Output of a DFT surrogate (not first-principles results).

With ML-r2SCAN+rVV10 with HSE06 band edges, we obtain for the monolayer Bi₂Se₃/Mg(101̄0) interface (remark: this method failed a lab check) an electron barrier of -0.9 eV.
Calculations on a neutral Vac_O center in CdFeCrO₄ [P4₁22, No. 91] (under oxygen-rich conditions) with ML-r2SCANh yield a formation energy of 4.3 eV.